Output of a DFT surrogate for possibly hypothetical materials

At the ML-DFT (r2SCAN) level, amorphous Si97V3 oxynitride with 37% N (remark: a learned potential made the glass) shows an estimated bandgap with tail states of 2.5 eV.
According to ML-DFT (r2SCAN), Y₃PdCu₂ in No. 123 has a formation enthalpy of -0.4 eV atom⁻¹.